Surrogate-model predictions

crystal & space group & case & functional & remark & result \\
\hline
tetragonal SrTiO3 & I4/mcm, No. 140 & Sc_Ti–Si_O complex & ML-predicted hybrid DFT (HSE06) & - & pairing energy ((Sc_Ti-Si_O)′′ from Sc_Ti′ + Si_O′, energy cost of separating the pair) -0.19 eV \\
monoclinic HfO2 & P2_1/c, No. 14 & P_Hf–v_O complex & surrogate hybrid DFT (HSE06) & shallow levels aren't counted & (3-/4-) transition level above the valence band 5.35 eV \\
α-quartz SiO2 & - & substitutional iodine on the oxygen site next to vanadium at an interstitial site & ML-estimated hybrid DFT (HSE06) & - & pairing energy ((I_O-vanadium_i)^••• from I_O^• + vanadium_i^••, energy cost of separating the pair) -1.25 eV \\
β-SiC & - & Be_C–Ru_Si complex & ML-hybrid DFT (HSE06) & - & pairing energy (neutral pair from neutral constituents, energy cost of separating the pair) 3.71 eV \\